Ga3PdTe8 [R-3m, no. 166] by ML-r2SCAN+rVV10 => intraband plasma frequency 3.07 eV
Hf2AsBi2 [R-3m, no. 166] by ML-r2SCAN+rVV10 => intraband plasma frequency 4.37 eV